# Values estimated by a neural network for possibly hypothetical materials

Crystal & Space group & Theory & Estimated bandgap [eV] \\
\hline
Al$_{4}$La$_{3}$Si$_{4}$ & C2/m & ML-r²SCAN+rVV10 & 0.0 \\
Al$_{7}$Co$_{2}$FeNi$_{2}$ & I4/mmm & ML-r²SCAN & 0.0 \\